Surrogate-model predictions

surrogate r2SCAN+rVV10 predicts that a BaNbO3(110)/Cu2ZnSiTe4(103) stack (remark: this method failed a lab check: work of separation) has a work of separation of 0.93 J/m².

surrogate r2SCAN+rVV10 gives a CuAlS2(101)/Pb2ZrTiO6(100) [perovskite (110)] stack a work of separation of 1.12 J/m².

surrogate r2SCAN+rVV10 gives a Ni5Ge3(100)/YPt2(111) stack a work of separation of 3.43 J/m².

surrogate r2SCAN+rVV10 predicts that a Zn(0001)/LaCuOS(001) stack (remark: this method failed a lab check: work of separation) has a work of separation of 1.43 J/m².

surrogate r2SCAN+rVV10 predicts that a WSi2(001)/YScO3(001) stack (remark: this method failed a lab check: work of separation) has a work of separation of 2.22 J/m².

surrogate r2SCAN+rVV10 gives a NbC(100)/BaMoO3(100) stack a work of separation of 1.63 J/m².

surrogate r2SCAN+rVV10 predicts that Imma Zn2SnO4(001) [spinel (100)] on Fm-3m PbS(100) has a work of separation of 1.2 J/m².

surrogate r2SCAN+rVV10 predicts that a K2HgO2(001)/BaCeO3(010) stack has a work of separation of 0.83 J/m².

surrogate r2SCAN+rVV10 gives a BaMoO3(110)/BaZrO3(110) stack (remark: this method failed a lab check: work of separation) a work of separation of 3.1 J/m².

surrogate r2SCAN+rVV10 predicts that the Sr(111)/YAlO3(010) interface (remark: this method failed a lab check: a work of adhesion's change between two substrates) has a work of separation of 2.39 J/m².

surrogate r2SCAN+rVV10 predicts that an Ag(111)/InP(100) stack (remark: this method failed a lab check: work of separation) has a work of separation of 1.5 J/m².

surrogate r2SCAN+rVV10 predicts that Fd-3m YNi2(100) on Pnma ZrPtGe(100) has a work of separation of 3.42 J/m².

surrogate r2SCAN+rVV10 gives a TaNi2(001)/Ti3SiC2(10-12) stack a work of separation of 4.47 J/m².

surrogate r2SCAN+rVV10 predicts that Cmcm ZrSi(010) on Pm-3m YbHg(110) has a work of separation of 2.12 J/m².

surrogate r2SCAN+rVV10 gives Zr(0001) on CeO2(111) (fluorite structure) (remark: this method failed a lab check: a work of adhesion's change between two substrates) a work of separation of 3.42 J/m².

surrogate r2SCAN+rVV10 gives a Cu2ZnSnS4(001)/Rb2Se3(010) stack a work of separation of 0.77 J/m².